compound	space group	functional	modulus of rigidity (G) [GPa]
TiPt6Au	P4/mmm	ML-DFT (r2SCAN)	78
Ga1 Ni2 Y1	P63/mmc	ML-DFT (r2SCAN)	44.9